Machine-learning estimates, not calculations

P63/mmc Os(10-11) on Fm-3m KI(100)
functional: ML-predicted r²SCAN+rVV10
remark: this method failed a lab check: work of separation
work of separation W_sep: 0.8 J m-2

I4/mmm PbF4(001) on Fd-3m C(110)
functional: ML-predicted r²SCAN+rVV10
work of separation W_sep: 2.1 J m-2

P4/n SrBr2(001) on R-3c Ga2O3(01-12)
functional: ML-predicted r²SCAN+rVV10
work of separation W_sep: 0.7 J m-2

MnPt (101)/ZrW2 (111) interface
functional: ML-predicted r²SCAN+rVV10
work of separation W_sep: 4.6 J m-2

Nb3Te (110)/Ti2AlN (0001) interface
functional: ML-predicted r²SCAN+rVV10
work of separation W_sep: 4.2 J m-2

monoclinic MoO2 (010)/NbTe2 (20-1) interface
functional: ML-predicted r²SCAN+rVV10
work of separation W_sep: 0.3 J m-2

Hf5Al3N (0001)/NbAs (103) interface
functional: ML-predicted r²SCAN+rVV10
work of separation W_sep: 2.8 J m-2

Pt5Se4 (001)/Rh (111) interface
functional: ML-predicted r²SCAN+rVV10
work of separation W_sep: 2.3 J m-2

PrPt2 (110)/Na2O (110) interface
functional: ML-predicted r²SCAN+rVV10
remark: this method failed a lab check: work of separation
work of separation W_sep: 1.9 J m-2

CoPt (001)/V5Si3 (100) interface
functional: ML-predicted r²SCAN+rVV10
work of separation W_sep: 5.1 J m-2

Ti3AlC (100)/YbIn (100) interface
functional: ML-predicted r²SCAN+rVV10
work of separation W_sep: 2.4 J m-2

Re (10-11)/BaTe (100) interface
functional: ML-predicted r²SCAN+rVV10
remark: this method failed a lab check: work of separation
work of separation W_sep: 1.4 J m-2

La3TaO7 (100)/Ba3GeO (010) interface
functional: ML-predicted r²SCAN+rVV10
work of separation W_sep: 1.6 J m-2

V3Si (111)/SrSn2As2 (0001) interface
functional: ML-predicted r²SCAN+rVV10
work of separation W_sep: 2 J m-2

Ir (110)/TaO2 (101) interface
functional: ML-predicted r²SCAN+rVV10
work of separation W_sep: 3.7 J m-2

SrNbO3 (101)/RbF (100) interface
functional: ML-predicted r²SCAN+rVV10
remark: this method failed a lab check: work of separation
work of separation W_sep: 1.6 J m-2

Ni3Sn4 (20-1)/LaNbO4 (22-1) interface
functional: ML-predicted r²SCAN+rVV10
remark: this method failed a lab check: work of separation
work of separation W_sep: 0.8 J m-2

TiSi2 (111) (Fddd)/Cu3Ge (001) interface
functional: ML-predicted r²SCAN+rVV10
work of separation W_sep: 2.2 J m-2

YSi (010)/Co2Si (100) interface
functional: ML-predicted r²SCAN+rVV10
work of separation W_sep: 3.8 J m-2

Pd7Se4 (010)/Pt (100) interface
functional: ML-predicted r²SCAN+rVV10
work of separation W_sep: 2.8 J m-2

I-4 Ni3P(110) on P63/mmc Ru2B3(10-11)
functional: ML-predicted r²SCAN+rVV10
work of separation W_sep: 3.5 J m-2

Al3Sc (111) on O-ended PtCoO2 (0001) (delafossite structure)
functional: ML-predicted r²SCAN+rVV10
remark: this method has passed no lab check, and failed one on pairs that react
work of separation W_sep: 4.3 J m-2

cubic NbN (100)/Pt2Ge (10-10) interface
functional: ML-predicted r²SCAN+rVV10
work of separation W_sep: 2.4 J m-2

SrSn2As2 (0001)/HfGe2 (021) interface
functional: ML-predicted r²SCAN+rVV10
work of separation W_sep: 0.8 J m-2

ScPd3 (111)/hexagonal C (0001) interface
functional: ML-predicted r²SCAN+rVV10
work of separation W_sep: 0.7 J m-2

Al(111) on AlPO4(10−12) (berlinite structure)
functional: ML-predicted r²SCAN+rVV10
remark: this method failed a lab check: a work of adhesion's change between two substrates
work of separation W_sep: 0.8 J m-2

NiF2 (100)/GeF2 (011) interface
functional: ML-predicted r²SCAN+rVV10
work of separation W_sep: 0.6 J m-2

WN (0001)/TiH2 (112) interface
functional: ML-predicted r²SCAN+rVV10
work of separation W_sep: 3.9 J m-2

Ru (0001)/VRh3 (100) interface
functional: ML-predicted r²SCAN+rVV10
work of separation W_sep: 5.5 J m-2

TaSb2 (10-1)/CrB (021) interface
functional: ML-predicted r²SCAN+rVV10
work of separation W_sep: 2.8 J m-2

VRh3 (100)/MgAg (110) interface
functional: ML-predicted r²SCAN+rVV10
work of separation W_sep: 3.5 J m-2

YPd3 (111)/TiSi2 (010) (Cmcm) interface
functional: ML-predicted r²SCAN+rVV10
work of separation W_sep: 3.3 J m-2